These calculated values have been blurred a little, so none is exact.

Approximate PBE0 predicts the (0/2-) level relative to the valence band maximum for the N-Zr pair (N(i)–Zr(Al)) in wurtzite aluminum nitride to be 4.39 eV.
Entry for Si on Zr's site next to interstitial O in monoclinic ZrO2 (P21/c): approximate DFT-r2SCAN (0/2-) level relative to the valence band maximum = 1.80 eV.
Note that the approximate PBE0 (2+/+) level relative to the valence band maximum for an oxygen divacancy (V(O)–V(O)) in cubic yttrium oxide (Ia-3) is about 3.84 eV.
The approximate PBE0 functional places the (+/0) level relative to the valence band maximum for the Zn-Ga pair (Zn(In)–Ga(In)) in bixbyite indium oxide (remark: the host may rearrange around Ga_In–Zn_In(+1)) at 0.50 eV.
According to approximate DFT-HSE06, the (8+/6+) level relative to the valence band maximum for the N-Ge pair (N(O)–Ge(La)) in hexagonal lanthanum oxide (P-3m1) (remark: Ge_La–N_O(+8) may not be converged; Ge_La–N_O(+6) may not be converged) equals -0.5 eV.
For a system consisting of the vacancy-P pair (V(O)–P(Si)) in ZrSiO4 (zirconium silicate) (I41/amd), the approximate PBE0 (-/3-) level relative to the valence band maximum is 6.00 eV.
What does approximate DFT-HSE06 give for the (+/0) level relative to the valence band maximum of a B substitutional on Si (B(Si)) in sinoite (disilicon dinitride oxide)? about 0.03 eV.
Method: approximate PBE0; property: (2+/+) level relative to the valence band maximum; structure: the N-Ca pair (N(O)–Ca(La)) in rhombohedral lanthanum aluminate (R-3c) (remark: the host may rearrange around Ca_La–N_O(+1)); value: about 1.84 eV.
The approximate PBE0 value of the (+/0) level relative to the valence band maximum for the Zr-Al pair (Zr(Si)–Al(Si)) in quartz (silica) (P3221) (remark: the host may rearrange around Al_Si–Zr_Si(+1)) is about 0.71 eV.
Our approximate PBE0 estimate of the (+/0) level relative to the valence band maximum for the N-F pair (N(O)–F(O)) in wurtzite zinc oxide is 1.60 eV.
For the Mn-In pair (Mn(Ga)–In(Ga)) in wurtzite gallium nitride (P63mc), the (+/0) level relative to the valence band maximum at the approximate DFT-HSE06 level of theory is 0.6 eV.
